# Output of a DFT surrogate for materials that may not exist (not first-principles results)

Crystal	Symmetry	Theory	Bandgap (r2SCAN, SOC included) [eV]
RbClO4	F-43m	ML-r2SCAN+SOC	6.22